Predictions of a model fitted to DFT for possibly hypothetical materials (not first-principles results)

At the ML-r2SCAN+rVV10 level, Ir(111) on MoN(10−11) (δ-MoN structure) (remark: this method failed a lab check) shows a work of separation of 4.08 J/m². At the ML-r2SCAN+rVV10 level, Ag(001) on top of AlN(11−20) (wurtzite structure) (remark: this method failed a lab check) shows a work of separation of 1.20 J/m². According to ML-r2SCAN+rVV10, Re(0001) on Mg-ended MgB2(0001) (aluminium diboride structure) (remark: this method failed a lab check) has a work of separation of 3.33 J/m². According to ML-r2SCAN+rVV10, Sb(0001) on WO3(010) (monoclinic tungsten trioxide structure) (remark: this method failed a lab check) has a work of separation of 0.36 J/m². According to ML-r2SCAN+rVV10, Cu(111) on top of HfGeO4(112) (scheelite structure) (remark: this method failed a lab check) has a work of separation of 1.57 J/m². According to ML-r2SCAN+rVV10, Ag(001) on top of NbN(110) (rock salt structure) (remark: this method failed a lab check) has a work of separation of 2.08 J/m². At the ML-r2SCAN+rVV10 level, Sb(0001) on top of Ca-terminated CaTiO3(010) (orthorhombic perovskite structure) (remark: this method failed a lab check) shows a work of separation of 0.36 J/m². According to ML-r2SCAN+rVV10, K(110) on top of Mo2N(101) (anti-anatase structure) (remark: this method failed a lab check) has a work of separation of 1.04 J/m². According to ML-r2SCAN+rVV10, TiN(001) on top of IrO2(101) (rutile structure) (remark: this method failed a lab check) has a work of separation of 3.00 J/m². According to ML-r2SCAN+rVV10, Nb(110) on top of B-terminated ZrB2(0001) (aluminium diboride structure) (remark: this method failed a lab check) has a work of separation of 6.52 J/m². According to ML-r2SCAN+rVV10, V(110) on Nb2O5(111) (B-type pentoxide structure) (remark: this method failed a lab check) has a work of separation of 3.24 J/m². According to ML-r2SCAN+rVV10, Cu3Au(111) on ZrO2(100) (polar orthorhombic hafnia structure) (remark: this method failed a lab check) has a work of separation of 0.88 J/m². At the ML-r2SCAN+rVV10 level, Au(001) on RuO2(101) (rutile structure) (remark: this method failed a lab check) shows a work of separation of 1.27 J/m². At the ML-r2SCAN+rVV10 level, Pd(111) on top of ZrC(110) (rock salt structure) (remark: this method failed a lab check) shows a work of separation of 4.42 J/m². At the ML-r2SCAN+rVV10 level, La(111) on TiO2(001) (brookite structure) (remark: this method failed a lab check) shows a work of separation of 2.41 J/m². According to ML-r2SCAN+rVV10, Nb(110) on top of B-terminated ScB2(0001) (aluminium diboride structure) (remark: this method failed a lab check) has a work of separation of 6.56 J/m².